# Surrogate-model predictions for materials that may not exist (not first-principles results)

According to ML-DFT-PBEsol, TiRu₃RhGa₃ (space group R3̄m, rhombohedral) has an incompressibility of 231 GPa.